Estimates for ideal, clean interfaces

ML-estimated r²SCAN+rVV10 run on BaSnO3(110) on top of Cs2TeCl6(110) finished: ideal work of separation = 0.78 J/m²
ML-estimated r²SCAN+rVV10 run on TiIr3(111) on top of CaGa4O7(100) (remark: this method failed a lab check: work of separation) finished: ideal work of separation = 2.43 J/m²
ML-estimated r²SCAN+rVV10 run on Ca(111) on ZrSiO4(101) (zircon structure) (remark: this method failed a lab check: a work of adhesion's change between two substrates) finished: ideal work of separation = 1.66 J/m²
ML-estimated r²SCAN+rVV10 run on LaRu2(110) on top of TbMg(110) finished: ideal work of separation = 3.07 J/m²
ML-estimated r²SCAN+rVV10 run on TiB(210) on top of Hf2S(0001) finished: ideal work of separation = 3.77 J/m²
ML-estimated r²SCAN+rVV10 run on YSF(10-10) on top of ZnGeAs2(110) finished: ideal work of separation = 0.68 J/m²
ML-estimated r²SCAN+rVV10 run on Ra(110) on top of InN(0001)B (remark: this method failed a lab check: work of separation) finished: ideal work of separation = 2.37 J/m²
ML-estimated r²SCAN+rVV10 run on AlB2(0001) on top of hexagonal NbN(10-11) finished: ideal work of separation = 4.12 J/m²
ML-estimated r²SCAN+rVV10 run on Pd-ended PdCoO2(0001)/Ca(111) interface (remark: this method has passed no lab check, and failed one on pairs that react) finished: ideal work of separation = 3.45 J/m²
ML-estimated r²SCAN+rVV10 run on BaHCl(001) on top of KAlF4(001) finished: ideal work of separation = 0.08 J/m²
ML-estimated r²SCAN+rVV10 run on Pd(111) on TiO2(110) (brookite structure) (remark: this method failed a lab check: a work of adhesion's change between two substrates) finished: ideal work of separation = 1.02 J/m²
ML-estimated r²SCAN+rVV10 run on AlPO4(10−12)/Pt3Sn(111) interface (remark: this method failed a lab check: a work of adhesion's change between two substrates) finished: ideal work of separation = 0.68 J/m²